# ML estimates

With an ML model of a dielectric-dependent hybrid+SOC, we obtain for CaHfO3/Y0.5Bi0.5ScO3 on La0.5Y0.5Al0.25Lu0.75O3(001) (remark: this method failed a lab check) an Ev(CaHfO3) - Ev(Y0.5Bi0.5ScO3) of -1.3 eV.
With ML-r²SCAN, we obtain for Cu2CaO2 [I41/amd] an average linear thermal expansivity at T = 300 K of 13 ppm/K.